Estimated by a model fitted to DFT

With ML-predicted DFT-HSE06, we obtain for As on Ge's site next to interstitial O in zinc-blende SiGe (space group F-43m) (an ordered alloy) a pairing energy (neutral pair from neutral constituents, energy cost of separating the pair) of 0.15 eV.